{"compound": "MgGeAsP", "space_group": "Cc, #9", "system": "at a temperature of 300 K", "method": "ML-DFT (r2SCAN)", "four-phonon scattering as a percentage of all scattering of heat-carrying phonons": 7.0}
{"compound": "La3P2Ge", "space_group": "P-3m1, #164", "method": "ML-r2SCAN+rVV10", "Debye-averaged speed of sound [km s⁻¹]": 2.89}